* C$_3$H$_5$NS$_2$ [P$\bar{1}$, #2]: ML-r2SCAN+rVV10 (remark: without LO-TO splitting) top optical phonon 3365 cm-1
* Ca$_7$Cd$_4$In$_4$Se$_{13}$S$_4$ [F$\bar{4}$3m, #216], S interstitial: ML-HSE06 (remark: further charges may be stable) transition level above valence band (0/-1) 1.78 eV